Ti₃Si₂Ni₃O₂ in P4/mbm was studied in ML-r²SCAN, where its plasma energy equals 2.29 eV.

The (131) surface plane of cesium erbium cadmium telluride CsErCdTe₃ in Cmcm was studied in ML-r²SCAN, where its surface energy per unit area equals 0.31 J/m².

NbC(110) (rock salt structure) with a Zn(0001) overlayer was studied in ML-r2SCAN+rVV10 (remark: this method failed a lab check), where its ideal work of separation (W_sep) equals 2.68 J/m².

a-SiO₂/a-HfO₂ (oxide layer: 50% Li + 50% Ti) was studied in ML-r²SCAN (remark: a learned potential made the glass; this method failed a lab check; the HfO2 is largely crystalline), where its threshold-voltage change (ΔVTH) equals -0.628 V.

the calcium hafnium oxide CaHf₇O₁₅ in P1̄ was studied in ML-r²SCAN, where its electronic contribution to the dielectric constant equals 4.32.

CaNi2Zn3 in P6/mmm was studied in ML-r²SCAN, where its formation energy from the elements equals -0.28 eV atom⁻¹.

Within ML-r²SCAN, NiP₃ in contact with Si(110) is found to have an interfacial energy of 0.65 J/m².

Within ML-r2SCAN+rVV10, the (20-1) surface of In2Se5 in C2/m is found to have an E_vac − E_VBM of 5.58 eV.

Within ML-r2SCAN+rVV10 on a learned potential's paths, Cd migration by the vacancy mechanism in CdTe in P63mc (charge: 2, path: the easiest) is found to have a migration barrier Em of 0.86 eV.

Within ML-r2SCAN+U, Na₂TiO₂F in C2/m is found to have a formation energy from the elements of -2.81 eV atom⁻¹.

the lithium manganese rhodium oxide Li₃MnRhO₆ in C2 was studied in ML-HSE, where its predicted E_gap equals 1.31 eV.

The (100) surface plane of yttrium gallium titanium oxide YGaTiO₅ in C2/c was studied in ML-r²SCAN, where its E_vac − E_VBM equals 6.63 eV.